Approximate values from a learned model for materials that may not exist (not simulated directly)

* LaTi2Al2C in P4/mmm: ML-r2SCAN states at Fermi level 0.48 per eV per atom
* ZrIrF8 in P2/m: ML-r2SCAN+rVV10 cohesive energy 4.9 eV/atom